formula  symmetry  method  spin-orbit-induced spin splitting in the valence band [meV]
SrMg2I6  #162  ML-r²SCAN + SOC  0.00